Output of a DFT surrogate for real and hypothetical materials (not simulated directly).

When the (001) surface of RhZn (space group Cmcm) is calculated with ML-PBEsol, the work function is 4.70 eV.
When a neutral vacancy on the selenium sublattice in AgBa₂GaSe₄ (space group I-42m) (in the selenium-rich limit) is calculated with ML-r2SCAN, the formation energy is 2.68 eV.
We ran ML-r2SCAN with HSE06 band edges on a potassium-for-barium substitution in BaSe (space group F-43m) (optimal growth conditions for forming the defect) (remark: further charges may be stable) and found that its formation energy with Fermi level in mid gap is 0.46 eV.
We ran ML-r2SCAN on Ba₂La₃Sc₂Ga₅Cu (space group Pmm2) and found that its plasma frequency is 1.83 eV.
We ran ML-HSE06 on K₃CdZn₂F₉ (space group P-3m1) and found that its estimated band gap is 5.82 eV.
We ran ML-HSE06 on Fr₂SnO₃ (space group Cmcm) and found that its estimated band gap is 3.66 eV.
We ran ML-r2SCAN on a-Ta–Zr–Ge (56 at.% Ta, 13 at.% Zr and 31 at.% Ge) (remark: a learned potential made the glass) and found that its density is 12.39 g/cm³.
When the (101) face of K₅Sb (space group Pmmn) is calculated with ML-r2SCAN, the work function is 2.06 eV.
When the ZrSiS/ML Bi₂Te₃ contact is calculated with ML-r2SCAN+rVV10, the unrelaxed work of separation is 0.31 J/m².
When SrSc₂Au₁₀ (space group Fmmm) is calculated with ML-r2SCAN, the estimated band gap is 0.00 eV.
When Sr₃CoNbO₇ (space group P1) is calculated with ML-r2SCAN+U, the formation energy is -2.84 eV/atom.
When YMnO₂(BO₃) (space group P2₁2₁2₁) is calculated with ML-r2SCAN+U, the hole mass is 5.7 m_e.
We ran ML-r2SCAN+rVV10 on H₃₃C₃₄Cl₃O₂ (space group P-3) and found that its formation energy is -0.13 eV/atom.
We ran ML-r2SCAN on NaTaF₆ (space group R-3) (remark: without LO-TO splitting) and found that its highest zone-center phonon is 680 cm-1.
When non-crystalline Ge–Sb–Se (18 at.% Ge, 35 at.% Sb and 47 at.% Se) is calculated with ML-r2SCAN+D3 (remark: a learned potential made the glass), the estimated gap without tail states is 1.25 eV.
When Pt₃Zn deposited on BP (001) is calculated with ML-r2SCAN, the interface energy is 0.59 J/m².